Estimates, from a fitted model

Columns: ML-estimated band-gap energy [electron volts]; ML-estimated average volume per atom [Å³ per atom]; ML-estimated coefficient of thermal conductivity [W m⁻¹ K⁻¹]; ML-estimated formation enthalpy [eV/at.]; ML-estimated bulk modulus [GPa]
Sb₂P₃Se₉ is 1.64 27 1.25 -0.17 25.8
As2Cl3Hg3In is 1.87 26 0.64 -0.61 30.0
Cd₀.₉Ba₀.₁SnO₃ is 3.33 12.7 4.13 -1.8 173
Ba2NaAg3S5 [C2/m] is 1.31 24 0.52 -1.1 43.9
MgTi2P0.6As1.4O10 is 3.30 12.0 3.07 -2.6 104
Ba₀.₇Sr₀.₃Si₂ is 1.25 26 9.8 -0.46 39.6
Ge₀.₀₂Te₀.₉Pb₀.₉₈S₀.₁ is 0.33 32 1.35 -0.36 41.3
Fe₇Sc₄Se₁₃ is 0.47 21 2.41 -1.0 52
Y₀.₉₆Nd₀.₀₄OF is 7.01 13.4 4.76 -4.3 133
NiH3NO5 is 3.64 9.3 2.25 -0.77 31.9
FeGdCuS₃ is 1.22 19.2 1.34 -1.2 68
CaPd₃S₄ is 0.64 18.2 3.16 -0.9 107
Cs₃Zr₂Sb₅S₁₈ is 2.01 28 0.68 -0.79 20.6
GePb0.89Sr0.11Se3 is 1.61 27 0.52 -0.48 28.8
V2SeS is 0.49 15.5 5.1 -1.0 104
K2Hg3I8 is 2.54 42 0.298 -0.72 11.7